Output of a DFT surrogate for known or invented materials (not first-principles results).

Compound, Symmetry, Case, Method, Remark, Result
TaAlO4, "Pa-3, cubic", calculated at 300 K, ML-r2SCAN, -, κ_lat without phonon-isotope scattering 6.3 W/m·K
AuPt3Hf2, "P4mm, tetragonal", -, ML-r2SCAN, -, ω_p 4.47 eV
TiAl4O8, "C2/m, monoclinic", "Ga_Ti, at the allowed chemical potentials that minimize its formation energy", ML-r2SCAN with HSE06 band edges, further charges may be stable, formation energy (E_F = E_g/2) 0.79 eV
a-AlNiKC (atomic ratio Al:Ni:K:C = 51:38:8:3), -, -, ML-r2SCAN, a learned potential made the glass, mass density (ρ) 4.12 g/cm^3
SnLu6Ba6Rb8Te7O42, "R-3, rhombohedral", -, ML-r2SCAN, -, predicted bandgap 2.79 eV
Au2RhZn12Ba3, "I-4m2, tetragonal", -, ML-r2SCAN, -, predicted bandgap 0.00 eV
LaRh3 contact on InAlP2(110), -, -, ML-r2SCAN, -, interfacial energy -0.75 J/m2
SnCu5SrLa4, "P-6m2, hexagonal", -, ML-r2SCAN, -, ω_p 2.59 eV
K2FePuO6, Fm-3m, -, ML-r2SCAN+U, without LO-TO splitting, highest Γ-point phonon frequency 720 cm-1
NbCrO4, "Pnma, orthorhombic", -, ML-HSE06, -, electronic contribution to the dielectric constant 4.90
Al4InAs5, "I-4, tetragonal", temperature: 300, ML-r2SCAN+rVV10, -, mean κ_lat at room temperature with no phonon–isotope scattering (r2SCAN phonon BTE) 26.4 W/m·K
a-Y2O3 deposited on GaP, -, -, ML-r2SCAN with hybrid band edges, a learned potential made the glass; this method failed a lab check, electron barrier height 1.04 eV